Machine-learning estimates, not calculations

Compound, Case, Functional, Remark, Result
low quartz (silica), Sc-C pair (ScSi–CSi), ML-HSE06, shallow levels aren't counted, transition level above valence band (0/-1) 2.13 eV
ferroelectric orthorhombic hafnia, O-Mg pair (O_{i}–Mg_{Hf}), estimated HSE06, -, binding energy (positive if they attract) (between neutral defects) 1.59 eV